{"formula": "SnIn2O4", "sg": "P21/m", "xc": "ML-DFT (r2SCAN)", "hole eff. mass [m_0]": 1.19}